Estimated by a model fitted to DFT

monoclinic HfO2, W occupying one Hf site directly beside a single Cu interstitial
functional: ML-estimated HSE06
defect-pair binding energy for W_Hf(+1) + Cu_i(+1) → W_Hf–Cu_i(+2): 0.16 eV

silicon, Pd on Si's site next to Sc on Si's site
functional: ML-predicted HSE06
E_B (neutral): 1.33 eV

3C-SiC, complex of C replacing a Si atom and Ge substituting for C
functional: surrogate HSE06
binding energy, neutral complex from neutral partners: 1.45 eV

wurtzite GaN (P63mc), interstitial sodium beside a Cd_Ga substitution
functional: ML-predicted HSE06
remark: shallow levels aren't counted
transition level below conduction band (+1/0): 3.16 eV